Machine-learning estimates, not calculations

| compound | space group | system | method | remark | result |
|---|---|---|---|---|---|
| m-HfO2 | - | Al on Hf's site next to interstitial Cu | estimated HSE06 | - | binding energy (positive if they attract) (Al_Hf(-1) + Cu_i(+1) → Al_Hf–Cu_i(0)) 1.07 eV |
| 3C-SiC | - | nearest-neighbor pair of a C vacancy and Sn replacing a Si atom | estimated HSE06 | shallow levels aren't counted | position of the +2/+1 level above the VBM 1.51 eV |
| m-ZrO2 | - | Sc occupying one Zr site directly beside a single As atom replacing O | ML-estimated HSE06 | shallow levels aren't counted | transition level for 0/-2 relative to the VBM 2.78 eV |
| α-Al2O3 | R-3c | nearest-neighbour configuration of an interstitial Li atom and interstitial Li | ML-estimated HSE06 | shallow levels aren't counted | +2/0 transition level relative to the CBM (downward) 1.38 eV |
| wurtzite GaN | - | B substituting for Ga immediately neighbouring Cu substituting for Ga | ML-estimated HSE06 | shallow levels aren't counted | -1/-2 level, VBM-referenced 1.83 eV |
| alpha-quartz SiO2 | P3221 | S on O's site next to Sr on Si's site | ML-estimated HSE06 | shallow levels aren't counted | -1/-2 level below the conduction band minimum 3.17 eV |
| HfZrO4 | Pc | 1NN complex of Na occupying one Hf site with a single H interstitial, an ordered alloy | ML-predicted HSE06 | - | binding energy (positive if they attract) (between neutral defects) 4.97 eV |
| wurtzite AlN | - | silicon substituting for aluminum paired with interstitial oxygen | ML-estimated HSE06 | shallow levels aren't counted | transition level above valence band (+1/-1) 2.64 eV |
| rutile TiO2 | P42/mnm | Sn at a Ti site beside K on the Ti site | ML-HSE06 | - | binding energy in the neutral charge state 0.04 eV |
| Ge-I | - | complex of a C_i interstitial and interstitial H | ML-HSE06 | - | defect-pair binding energy for C_i(0) + H_i(-1) → C_i–H_i(-1) 2.01 eV |